- cobalt aluminide (110) on lanthanum scandate (010) (orthorhombic perovskite structure): ML-r²SCAN+rVV10 (remark: this method failed a lab check) separation work 1.44 J/m^2
- Cr(110) on MoSi2(110) (molybdenum disilicide structure): ML-r²SCAN+rVV10 (remark: this method failed a lab check) separation work 4.38 J/m^2
- tungsten(110) on TaN-terminated ditantalum nitride (11−21) (ε-Fe2N structure): ML-r²SCAN+rVV10 (remark: this method failed a lab check) separation work 4.92 J/m^2
- cadmium(0001) on ruthenium dioxide (101) (rutile structure): ML-r²SCAN+rVV10 (remark: this method failed a lab check) separation work 1.25 J/m^2
- rhodium(111) on VSi-terminated trivanadium silicide (001) (A15 structure): ML-r²SCAN+rVV10 (remark: this method failed a lab check) separation work 5.36 J/m^2
- titanium nitride (001) on barium oxide (001) (rock salt structure): ML-r²SCAN+rVV10 (remark: this method failed a lab check) separation work 0.73 J/m^2
- Ag(111) on BaF2(111) (fluorite structure): ML-r²SCAN+rVV10 (remark: this method failed a lab check) separation work 0.42 J/m^2
- palladium(001) on zirconium carbide (001) (rock salt structure): ML-r²SCAN+rVV10 (remark: this method failed a lab check) separation work 3.35 J/m^2
- Fe(110) on YPO4(100) (zircon structure): ML-r²SCAN+rVV10 (remark: this method failed a lab check) separation work 1.00 J/m^2
- strontium(111) on calcium oxide (001) (rock salt structure): ML-r²SCAN+rVV10 (remark: this method failed a lab check) separation work 0.43 J/m^2
- palladium(001) on niobium pentoxide (111) (B-type pentoxide structure): ML-r²SCAN+rVV10 (remark: this method failed a lab check) separation work 1.11 J/m^2
- sodium(110) on VSi-terminated trivanadium silicide (001) (A15 structure): ML-r²SCAN+rVV10 (remark: this method failed a lab check) separation work 1.32 J/m^2
- chromium(110) on B-terminated magnesium diboride (10−14) (aluminium diboride structure): ML-r²SCAN+rVV10 (remark: this method failed a lab check) separation work 3.32 J/m^2
- AgMg(110) on thorium dioxide (111) (fluorite structure): ML-r²SCAN+rVV10 (remark: this method failed a lab check) separation work 0.82 J/m^2
- Pd(111) on RhSi(001) (FeSi structure): ML-r²SCAN+rVV10 (remark: this method failed a lab check) separation work 3.78 J/m^2
- Ni(111) on Mo2N(100) (anti-anatase structure): ML-r²SCAN+rVV10 (remark: this method failed a lab check) separation work 3.85 J/m^2